Surrogate-model predictions

Si2N2O (space group Cmc21), complex of a vacancy on the N sublattice and one Mg atom in place of a host Si atom at nearest-neighbour separation / ML-estimated HSE06 (remark: shallow levels aren't counted) / 0/-1 thermodynamic level (from VBM): 1.46 eV
HfSiO4 (space group I41/amd), Na-on-Hf substitution in the first coordination shell of Na at a site normally held by Si / surrogate HSE06 / binding energy associated with Na_Hf(-1) + Na_Si(0) → Na_Hf–Na_Si(-1): 2.14 eV
bixbyite Sc2O3, Te_O-V_O pair / estimated HSE06 / binding energy for Te_O(0) + v_O(0) → Te_O–v_O(0): 0.89 eV
α-quartz SiO2, one As atom in place of a host O atom adjacent to one Cu atom in an interstitial position / ML-estimated HSE06 / binding energy (positive if they attract) (As_O(+1) + Cu_i(+1) → As_O–Cu_i(+2)): -0.04 eV
SiC, interstitially diffusing Ti carrying total charge +2, 3C / ML-predicted r2SCAN / migration energy: 2.63 eV
β-Si3N4, Ga substituting for Si beside C in place of one N atom / ML-HSE06 (remark: shallow levels aren't counted) / ε(+1/0) − E_V: 0.32 eV
rutile TiO2 (space group P42/mnm), complex of Fe on the Ti site and K in place of one Ti atom / ML-HSE06 (remark: shallow levels aren't counted) / position of the +2/+1 level above the VBM: 0.45 eV
θ-Al2O3, complex of substitutional Nb on the Al sublattice and Zn on the Al site / estimated HSE06 / charge-conserving binding energy for Nb_Al(+2) + Zn_Al(0) → Nb_Al–Zn_Al(+2): 0.22 eV
tetragonal SrTiO3, -1 state of H_i / ML-estimated r2SCAN / migration enthalpy: 0.91 eV
ZnS, N substituting S and migrating via a S vacancy with charge +1, zinc-blende / ML-predicted HSE06 / hopping barrier for long-range diffusion: 2.05 eV
zinc-blende GaAs, Nb replacing a Ga atom beside B on the Ga site / ML-predicted HSE06 / reaction energy gain for B_Ga(0) + Nb_Ga(0) → B_Ga–Nb_Ga(0): 0.07 eV
cubic BN, complex of As at a site normally held by N and the Co interstitial at nearest-neighbour separation / ML-predicted HSE06 / pair binding energy at total charge 0: 0.58 eV
wurtzite AlN (space group P63mc), Hf_Al-Mn_Al pair / ML-HSE06 / binding energy for E_F pinned at the valence band's top: -1.06 eV
Hf0.5Zr0.5O2 in hafnia's polar orthorhombic form, with Hf and Zr in alternate (001) planes, Sc in place of one Zr atom paired with a Be atom at an interstitial site / ML-estimated HSE06 (remark: shallow levels aren't counted) / +1/-1 level, VBM-referenced: 4.63 eV
Ge (space group Fd-3m), interstitial Mn atom carrying total charge +2, diamond-cubic / estimated r2SCAN / kinetic barrier to long-range diffusion: 0.48 eV
In2O3, interstitially diffusing Al in the +1 charge state, bixbyite / ML-estimated r2SCAN / migration enthalpy: 1.38 eV